Predictions of a model fitted to DFT for real and hypothetical materials (not calculations):

C₃H₅Cl₇O₅ (space group P2₁, no. 4) / ML-r²SCAN+rVV10 / mean electron effective mass 8.5 electron masses
CsTcF6 (space group R-3m) / ML-r2SCAN / mean electron effective mass 13.3 electron masses
C₁₂H₁₀P₂Pt₂ (space group P2₁/c, no. 14) / ML-r²SCAN+rVV10 / mean electron effective mass 1.76 electron masses
Mg₄CaO₅ (space group R3̄m, no. 166) / ML-HSE06 with spin-orbit coupling where it matters, over all directions / mean electron effective mass 0.46 electron masses
Cs₂SrPbCl₆ (space group Fm3̄m, no. 225) / ML-r²SCAN+rVV10 / mean electron effective mass 0.71 electron masses
Ra₅Sr₂₅S₁₂O₁₈ (space group P6₃cm, no. 185) / ML-r2SCAN / mean electron effective mass 0.63 electron masses
TlLiSe (space group Pnma, no. 62) / ML-r2SCAN / mean electron effective mass 0.33 electron masses
Cs2K2B10O17 (space group C2/c) / ML-r2SCAN / mean electron effective mass 0.61 electron masses